Estimates from a network trained on simulations for materials that may not exist (not first-principles results).

ML-r2SCAN+rVV10 with HSE06 band edges run on Pm-3m LaCd(111) on R-3m YOF(0001) (remark: this method failed a lab check) finished: Schottky barrier height for electrons = 1.23 eV
ML-r2SCAN+rVV10 with HSE06 band edges run on orthorhombic WTe2 (001)/tetragonal MgSb2O6 (100), fit 2 (remark: this method failed a lab check) finished: Schottky barrier height for electrons = -0.14 eV
ML-r2SCAN+rVV10 with HSE06 band edges run on cubic NbC (100)/cubic NaCl (100) (remark: this method failed a lab check) finished: Schottky barrier height for electrons = 2.24 eV
ML-r2SCAN+rVV10 with HSE06 band edges run on cubic Mo3Si (110)/cubic HgF2 (110) (remark: this method failed a lab check) finished: Schottky barrier height for electrons = -0.29 eV
ML-r2SCAN+rVV10 with HSE06 band edges run on tetragonal MoO2 (001)/trigonal Si3N4 (10-10) (remark: this method failed a lab check) finished: Schottky barrier height for electrons = 4.46 eV
ML-r2SCAN+rVV10 with HSE06 band edges run on Fm-3m Au(110) on Pnma Mg2SiO4(100) (remark: this method failed a lab check) finished: Schottky barrier height for electrons = 3.98 eV
ML-r2SCAN+rVV10 with HSE06 band edges run on cubic YNi2 (110)/orthorhombic GeS (100) (remark: this method failed a lab check) finished: Schottky barrier height for electrons = 0.64 eV
ML-r2SCAN+rVV10 with HSE06 band edges run on R-3m PdCoO2(0001) on F-43m SiGe(110) (remark: this method failed a lab check) finished: Schottky barrier height for electrons = 0.80 eV